Surrogate-model predictions for real and hypothetical materials (not simulated directly).

crystal, functional, valence offset (film less substrate) [eV]
orthorhombic SiS2(100)/cubic ZnS(110) heterojunction, ML-r²SCAN+rVV10 with HSE06 band edges, -0.4
trigonal SnSe2(0001)/tetragonal PtS(100) heterojunction, ML-r²SCAN+rVV10 with HSE06 band edges, -0.7
monoclinic BiSe2(100)/orthorhombic Bi2SiO5(100) heterojunction, ML-r²SCAN+rVV10 with HSE06 band edges, 2.3
cubic KCl(110)/tetragonal CdZnTe2(100) [zincblende (110)] heterojunction, ML-r²SCAN+rVV10 with HSE06 band edges, -3.3